Rough figures, taken from calculations and perturbed at random.

System: Li on Be's site next to a vacancy of O in wurtzite BeO (P63mc) (remark: Li_Be–v_O(-3) is lower with its parts further apart); functional: approximate r2SCAN; transition level above valence band (-1/-3): 7.8 eV.
System: H_i-Ta_Hf in ordered Hf0.5Zr0.5O2 (Pc, no. 7, an ordered alloy); functional: approximate r2SCAN; transition level above valence band (-1/-2): about 3.72 eV.
The approximate HSE06 functional places the transition level above valence band (-2/-3) for Mg on Ga's site next to a vacancy of Ga in zinc-blende GaP (F-43m) (remark: Mg_Ga–v_Ga can rearrange into a lower defect) at 1.73 eV.
For a system consisting of Fe_Ga-Cd_Ga in wurtzite GaN, the approximate r2SCAN transition level above valence band (+1/0) is 0.11 eV.
Here the transition level above valence band (-1/-2) for C_i-Mg_Si in 4H-SiC (remark: Mg_Si–C_i can rearrange into a lower defect) is given by approximate r2SCAN as 2.39 eV.
